# Learned estimates of DFT results for known or invented materials (not simulated directly)

amorphous Y51Hf49 oxide | ML-r²SCAN+rVV10 (remark: a learned potential made the glass) | energy of formation from the elements: -3.77 eV/atom
CuZnGaS<sub>3</sub> [C2/m] | ML-r²SCAN+rVV10 (remark: without LO-TO splitting) | top zone-centre optical mode: 385 cm-1